Estimated by a model fitted to DFT

At the ML-r2SCAN+rVV10 level, Ti5Al2C3 (0001) (R-3m)/AuZn (110) (Pm-3m) shows an interfacial work of separation of 3.8 J/m^2.

At the ML-r2SCAN+rVV10 level, scandium dodecaboride (110) (Fm-3m)/TiGa3 (001) (I4/mmm) shows an interfacial work of separation of 3.6 J/m^2.

According to ML-r2SCAN+rVV10, Fm-3m ScB12(111) on P63mc BeO(0001)B (remark: this method failed a lab check: work of separation) has an interfacial work of separation of 3 J/m^2.

At the ML-r2SCAN+rVV10 level, the iridium (001)–rock salt-structured tantalum nitride (110) interface (remark: this method has passed no lab check, and failed one on pairs that react) shows an interfacial work of separation of 4.8 J/m^2.